ML-r2SCAN+rVV10 gives Cmc21 Si2N2O(010) on P-3m1 CaMg2As2(0001) (remark: this method failed a lab check) a work per unit area to separate the interface into two free surfaces of 1.9 J/m².
ML-r2SCAN+rVV10 gives CuAu₃ (100) (Pm3̄m) grown on RbCaF₃ (100) (Pm3̄m) (remark: this method failed a lab check) a work per unit area to separate the interface into two free surfaces of 0.6 J/m².
ML-RPBE predicts that a (001) slab of Ba₃La₂O₆ (barium lanthanum oxide) (space group #11) has an energy of hydrogen adsorption with the revised Perdew–Burke–Ernzerhof (RPBE) functional of 0.5 eV.
ML-r2SCAN predicts that SrBa2Sc6O12 (space group P-3) has a conduction-band effective mass of 1.2 m_e.
ML-r2SCAN gives K₂SnF₈ (potassium tin fluoride) (space group #12) a conduction-band effective mass of 9 m_e.
ML-r2SCAN predicts that a (100) slab of Sr-La-Sc-Cu compound SrLa₃Sc₄Cu₈ (space group #8) has a surface formation energy of 0.9 J/m².
ML-r2SCAN+rVV10 with HSE06 band edges predicts that a silicon substitutional on indium (SiIn) in AgInGeTe₄ (space group #82) (remark: further charges may be stable) has an ε(0/-) − Ev of 1.1 eV.
ML-r2SCAN predicts that non-crystalline CoWHfB (atomic ratio Co:W:Hf:B = 54:22:15:9) (remark: a learned potential made the glass) has a formation energy per atom of 0.1 eV atom⁻¹.
ML-r2SCAN+rVV10 predicts that Ti–Zr–Mg–O glass (17.5 at.% Ti, 12.3 at.% Zr, 5.3 at.% Mg and 64.9 at.% O) (remark: a learned potential made the glass) has a mass per unit volume of 4.5 g/cm3.
ML-r2SCAN+rVV10 gives NaYS₂ (101̄4) (R3̄m) grown on ZrTe (101̄0) (P6̄m2) (remark: this method failed a lab check) a work per unit area to separate the interface into two free surfaces of 0.4 J/m².
ML-HSE06 predicts that a selenium substitutional on arsenic (SeAs) in BaGe₂As₂ (space group #105) (remark: further charges may be stable) has an ε(+/0) − Ev of 0.7 eV.
ML-r2SCAN gives the V-Mn-Ni compound VMnNi₆ (space group #198) an estimated bandgap of 0.0 eV.
ML-r2SCAN+D3 predicts that SiSbSeS glass (atomic ratio Si:Sb:Se:S = 12:5:8:75) (remark: a learned potential made the glass) has a formation energy per atom of -0.2 eV atom⁻¹.
ML-r2SCAN predicts that the crystalline ZrC/a-ZrO₂ interface (remark: a learned potential made the glass; this method failed a lab check) has an EWF of 4.4 eV.
ML-r2SCAN+D3 gives GeSbSe glass (atomic ratio Ge:Sb:Se = 8:7:85) (remark: a learned potential made the glass) a formation energy per atom of 0.0 eV atom⁻¹.
ML-r2SCAN predicts that the Sc-Nb-Mo compound ScNbMo₁₄ (space group #65) has a B0 of 244 GPa.